amorphous B66Ti22Ge12 oxide
functional: ML-r2SCAN+rVV10
remark: a learned potential made the glass
ΔE_f: -2.58 eV atom⁻¹

amorphous Fe58Co30Sr12
functional: ML-r2SCAN
remark: a learned potential made the glass
ΔE_f: 0.14 eV atom⁻¹

amorphous Ga33Ge30Sn9Se28
functional: ML-r2SCAN+rVV10
remark: a learned potential made the glass
ΔE_f: -0.16 eV atom⁻¹

a-Si0.94Al0.06O1.133N0.558
functional: ML-r2SCAN+rVV10
remark: a learned potential made the glass
ΔE_f: -2.24 eV atom⁻¹